## InAlAs (In content 31.25%)/AlAsP (P content 43.75%) interface, pseudomorphic on GaAs(001)
ML-HSE06+SOC results
remark: this method failed a lab check
VBM of In0.3125Al0.6875As relative to AlAs0.5625P0.4375: 0.47 eV

## InSb/ZnMgTe (Zn content 25%) interface, pseudomorphic on Hg0.5Cd0.5Te(001)
ML-HSE06+SOC results
remark: this method failed a lab check
VBM of InSb relative to Zn0.25Mg0.75Te: 1.17 eV

## ZnCdSe (Zn content 68.75%)/AlAs interface, pseudomorphic on ZnSe0.3125Te0.6875(110)
ML-HSE06+SOC results
remark: this method failed a lab check
VBM of Zn0.6875Cd0.3125Se relative to AlAs: -0.56 eV

## In0.0625Al0.625Ga0.3125As0.875Sb0.125/In0.125Al0.625Ga0.25As0.5Sb0.5 on Ge0.90625Sn0.09375(110)
ML-HSE06+SOC results
remark: this method failed a lab check
VBM of In0.0625Al0.625Ga0.3125As0.875Sb0.125 relative to In0.125Al0.625Ga0.25As0.5Sb0.5: -0.50 eV

## In0.125Al0.4375Ga0.4375As/In0.125Ga0.875P on InP(001)
ML-HSE06+SOC results
remark: this method failed a lab check
VBM of In0.125Al0.4375Ga0.4375As relative to In0.125Ga0.875P: -0.03 eV

## GaN/Mg0.3125Cd0.125Zn0.5625O interface, pseudomorphic on GaN(0001)
ML-HSE06+SOC results
remark: this method failed a lab check
VBM of GaN relative to Mg0.3125Cd0.125Zn0.5625O: 0.15 eV

## AlAsSb (Sb content 18.75%)/InGaAs (In content 50%) interface, pseudomorphic on InP(110)
ML-HSE06+SOC results
remark: this method failed a lab check
VBM of AlAs0.8125Sb0.1875 relative to In0.5Ga0.5As: -0.22 eV

## In0.1875Ga0.8125As/In0.5Ga0.5As0.5Sb0.5 on AlP0.0625Sb0.9375(001)
ML-HSE06+SOC results
remark: this method failed a lab check
VBM of In0.1875Ga0.8125As relative to In0.5Ga0.5As0.5Sb0.5: -0.05 eV

## InAlAs (In content 6.25%)/Al0.4375Ga0.5625As0.8125Sb0.1875 interface, pseudomorphic on GaAs(001)
ML-HSE06+SOC results
remark: this method failed a lab check
VBM of In0.0625Al0.9375As relative to Al0.4375Ga0.5625As0.8125Sb0.1875: -0.60 eV

## GaAsP (P content 87.5%)/InGaP (In content 31.25%) interface, pseudomorphic on Al0.625Ga0.375P(001)
ML-HSE06+SOC results
remark: this method failed a lab check
VBM of GaAs0.125P0.875 relative to In0.3125Ga0.6875P: -0.06 eV

## In0.4375Al0.5625As0.375Sb0.625/In0.125Al0.875As0.4375Sb0.5625 on In0.75Al0.25As(001)
ML-HSE06+SOC results
remark: this method failed a lab check
VBM of In0.4375Al0.5625As0.375Sb0.625 relative to In0.125Al0.875As0.4375Sb0.5625: 0.31 eV

## ZnMgSe (Zn content 50%)/Sn interface, pseudomorphic on Ge(110)
ML-HSE06+SOC results
remark: this method failed a lab check
VBM of Zn0.5Mg0.5Se relative to Sn: -2.07 eV